Rough figures, taken from calculations and perturbed at random.

The approximate r²SCAN data give the E_b (solute–vacancy, positive = attractive) for the vanadium–vacancy pair moving on the silver sublattice in fcc elemental silver (Fm-3m) as 0.09 eV.
The approximate HSE prediction for the migration energy in the (0 0 1) plane of Pd migration by the interstitial mechanism in BeO (P63mc, wurtzite, charge 0) is 0.47 eV.
With approximate r2SCAN+rVV10 with HSE06 band edges, the valence band discontinuity ΔE_v (positive if higher in GaS) for the BiOBr/GaS vdW heterojunction (remark: this method failed a lab check: barrier for holes) is 0.85 eV.
Q: What is the approximate dielectric-dependent hybrid + SOC valence band discontinuity ΔE_v (positive if higher in β-Al0.5In0.5GaO3) for β-Al0.5In0.5GaO3/β-Al1.25In0.5Ga0.25O3 on β-Al0.25In0.25Ga1.5O3(−201) (remark: this method failed a lab check: barrier for holes)? A: 0.31 eV.
Approximate HSE binding energy E_b for neutral defects (isolated defects minus complex) for F on O's site next to Ta on Sn's site in rutile SnO2 (P42/mnm): -0.43 eV.
At the approximate r²SCAN level, the activation barrier for 3D migration (upper bound) for C_i diffusion in ordered zinc-blende InGaAs2 (P-4m2, q = +2) is about 1.0 eV.
In this work, the binding energy E_b for (C_O–Mg_Ga)′′ from C_O′ + Mg_Ga′ (isolated defects minus complex) for C on O's site next to Mg on Ga's site in beta-Ga2O3 (C2/m) at the approximate PBE0 level is -1.51 eV.
For germanium on the aluminum site paired with scandium on the aluminum site in 2H-aluminum nitride, approximate HSE gives the metastable (1+/0) thermodynamic transition level above the valence band edge as about 4.8 eV.
With the approximate HSE functional, the E_seg (relative to bulk InP) for the copper interstitial at the interface between In0.5Al0.5As and the InP(001) substrate (1.43·10¹⁴ at./cm²) works out to 0.07 eV.
